# Predictions of a model fitted to DFT for materials that may not exist

crystal & space group & functional & absorptance averaged over the solar spectrum in the opaque limit [%] \\
\hline
tetragonal YRhZn6 & P4/mmm & ML-r2SCAN & 29.8 \\
Ni3Be2 & P-6m2 & ML-r2SCAN & 35.4 \\
monoclinic Ba3Mg4Ga2 & C2/m & ML-r2SCAN & 42.3 \\
CuCd & P4/mmm & ML-r2SCAN & 20.9 \\
monoclinic TaSe5 & P21/m & ML-r²SCAN+rVV10 & 61.0 \\
tetragonal Sr5Mo2Rh4 & I4/mmm & ML-r2SCAN & 49.3 \\
tetragonal LuZr2SrO & P4/mmm & ML-r2SCAN & 45.5 \\
rhombohedral Mg2IrZn3 & R-3m & ML-r2SCAN & 42.1 \\